Estimates, from a fitted model

Each compound, then its ML-estimated band-gap energy [eV]
Lu2Mo3O12 3.71
P2PtSe6 1.22
Ca4CsAs5O17 4.88
KAl0.24Zn4B2.76O9 2.51
RbB3P2S10 3.45
TlInP2S7 2.54
GaB12 1.89
Sc2MnO4 4.08
LiGeB3O7 6.23
Bi2NiMnSe6 0.45
ClHHg (space group P4/nmm, No. 129) 4.36
RbZn(BO2)3 5.32
Ag0.78Mg0.22NbO3 2.84
CdAsS 1.41
LiAs3Se5 1.43
Mn3Cr4Se9 0.98